Estimated by a model fitted to DFT

crystal; symmetry; system; functional; migration barrier [eV]
SiGe; F-43m; B migration by the interstitial mechanism, ordered zinc-blende, charge +3; ML-predicted r2SCAN; 0.55